Estimates for ideal, clean interfaces

Fd-3m LiGa(110) on Fd-3m HfMo2(110) by ML-estimated r²SCAN+rVV10 => interfacial work of separation 3.02 J/m^2
I-42d ZnGeAs2(101) on R-3m AgScO2(0001) by ML-estimated r²SCAN+rVV10 => interfacial work of separation 1.9 J/m^2
P6$_{3}$/mmc Tm(0001) grown on P6$_{3}$/mcm Hf$_{5}$Ge$_{3}$(0001) by ML-estimated r²SCAN+rVV10 => interfacial work of separation 3.02 J/m^2
P6$_{3}$/mmc Ti$_{2}$InN(0001) grown on P$\bar{3}$m1 Tm$_{2}$O$_{2}$S(0001) by ML-estimated r²SCAN+rVV10 (remark: this method failed a lab check: work of separation) => interfacial work of separation 2.78 J/m^2
Cmcm TlI(010) grown on Pnma GeSe(100) by ML-estimated r²SCAN+rVV10 => interfacial work of separation 0.39 J/m^2
Fm$\bar{3}$m LaMg$_{3}$(111) grown on R$\bar{3}$c LaAlO$_{3}$(0001) by ML-estimated r²SCAN+rVV10 (remark: this method failed a lab check: work of separation) => interfacial work of separation 1.7 J/m^2
I4$_{1}$/amd Mo$_{2}$N(101) grown on P6$_{3}$/mmc Ti$_{3}$AlC$_{2}$(0001) by ML-estimated r²SCAN+rVV10 => interfacial work of separation 4.32 J/m^2
C2/m Pt3Si(11-1) on Cmcm SrSn(010) by ML-estimated r²SCAN+rVV10 => interfacial work of separation 2.13 J/m^2
Be(0001) on a NbB(010) substrate by ML-estimated r²SCAN+rVV10 (remark: this method has passed no lab check, and failed one on pairs that react) => interfacial work of separation 4 J/m^2
I4/mmm HfH$_{2}$(101) grown on P4/nmm BiOBr(001) by ML-estimated r²SCAN+rVV10 (remark: this method failed a lab check: work of separation) => interfacial work of separation 0.45 J/m^2
P6$_{3}$/mmc Hf$_{2}$S(10$\bar{1}$0) grown on Pm$\bar{3}$m BaMoO$_{3}$(111) by ML-estimated r²SCAN+rVV10 => interfacial work of separation 2.14 J/m^2